Approximate values from a learned model for materials that may not exist (not calculations).

1. CO4Zn2 (I4/mmm): ML-r2SCAN bulk elastic modulus 142 GPa